Surrogate-model predictions

crystal & theory & remark & interfacial work of separation [J/m²] \\
\hline
Li(110) on top of rutile-type ZnF$_2$(110) & ML-r2SCAN+rVV10 & this method failed a lab check: a work of adhesion's change between two substrates & 2.31 \\
Fd-3m Si(110) on P21/m ZrSe3(101) & ML-r2SCAN+rVV10 & - & 1.05 \\
orthorhombic YGe(001)/monoclinic MoO$_2$(10$\bar{1}$) junction & ML-r2SCAN+rVV10 & - & 1.85 \\
Immm V3B4(110) on Fm-3m SrSe(100) & ML-r2SCAN+rVV10 & this method failed a lab check: work of separation & 0.96 \\
hexagonal Ru(0001)/tetragonal Ir$_3$Si(101) junction & ML-r2SCAN+rVV10 & - & 5.47 \\
R-3 Ba2BiSbO6(10-11) on I4/m CsAgO(100) & ML-r2SCAN+rVV10 & - & 0.74 \\
monoclinic Ba$_2$Bi$_2$O$_5$(10$\bar{1}$)/rhombohedral RbErO$_2$(10$\bar{1}$4) junction & ML-r2SCAN+rVV10 & - & 0.56 \\
cubic TiC(100)/trigonal Ta$_2$C(0001) junction & ML-r2SCAN+rVV10 & - & 4.45 \\
trigonal Pr$_2$O$_2$S(0001)/monoclinic Ga$_2$O$_3$(100) junction & ML-r2SCAN+rVV10 & - & 0.87 \\
hexagonal Na$_3$P(10$\bar{1}$0)/monoclinic HfS$_3$(001) junction & ML-r2SCAN+rVV10 & - & 0.38 \\
cubic Mo$_3$Ga(110)/orthorhombic BeSiN$_2$(010) junction & ML-r2SCAN+rVV10 & this method failed a lab check: work of separation & 2.93 \\
cubic BaSe(100)/trigonal Tm$_2$O$_2$S(0001) junction & ML-r2SCAN+rVV10 & - & 0.48 \\
tetragonal FeF$_2$(001)/tetragonal AgLaOS(001) junction & ML-r2SCAN+rVV10 & - & 0.89 \\
tetragonal Nb$_5$Te$_4$(100)/trigonal SrSb$_2$O$_6$(10$\bar{1}$1) junction & ML-r2SCAN+rVV10 & this method failed a lab check: work of separation & 0.78 \\
Fm-3m Co(110) on P-62m Pt2Ge(10-11) & ML-r2SCAN+rVV10 & - & 3.57 \\
monoclinic Bi$_2$In$_4$S$_9$(100)/tetragonal BaTiO$_3$(110) junction & ML-r2SCAN+rVV10 & - & 0.77 \\
rhombohedral Ga$_2$O$_3$(0001)/hexagonal SrIn$_2$P$_2$(0001) junction & ML-r2SCAN+rVV10 & - & 1.25 \\
hexagonal HfB$_2$(11$\bar{2}$0)/tetragonal Sr$_4$P$_2$O(001) junction & ML-r2SCAN+rVV10 & this method failed a lab check: work of separation & 1.6 \\
rhombohedral LiPb(11$\bar{2}$0)/cubic Cr(111) junction & ML-r2SCAN+rVV10 & - & 2.08 \\
tetragonal CdZnTe$_2$(100) [zincblende (110)]/rhombohedral RbTbS$_2$(10$\bar{1}$4) junction & ML-r2SCAN+rVV10 & - & 0.4 \\
rhombohedral Ti$_5$Al$_2$C$_3$(0001)/trigonal Ti$_3$O(0001) junction & ML-r2SCAN+rVV10 & - & 4.41 \\
tetragonal In(101)/hexagonal ZrTe(10$\bar{1}$1) junction & ML-r2SCAN+rVV10 & - & 1.72 \\
Pm-3m HoRh(110) on Fd-3m MgCu2(111) & ML-r2SCAN+rVV10 & - & 2.86 \\
P42/mnm RuO2(101) on P4/mbm Nb3B2(111) & ML-r2SCAN+rVV10 & - & 4.57 \\
cubic YPd$_3$(100)/cubic Ir$_2$P(110) junction & ML-r2SCAN+rVV10 & - & 3.53 \\
cubic TmNiSb(100)/tetragonal Sr$_2$TiO$_4$(001) junction & ML-r2SCAN+rVV10 & - & 1.16 \\
tetragonal NbP(101)/cubic ZrRu(100) junction & ML-r2SCAN+rVV10 & - & 4.39 \\
cubic ZrN(100)/tetragonal MgF$_2$(100) junction & ML-r2SCAN+rVV10 & this method failed a lab check: work of separation & 0.73 \\
orthorhombic LaAsTe(100)/cubic AlAs(100) junction & ML-r2SCAN+rVV10 & - & 0.95 \\
La(111) on top of rock salt-type MgO(110) & ML-r2SCAN+rVV10 & this method failed a lab check: a work of adhesion's change between two substrates & 1.96 \\
cubic Li(110)/orthorhombic Y$_4$C$_5$(110) junction & ML-r2SCAN+rVV10 & - & 1.44 \\
hexagonal Hf(0001)/hexagonal FeSn(0001) junction & ML-r2SCAN+rVV10 & - & 4.12 \\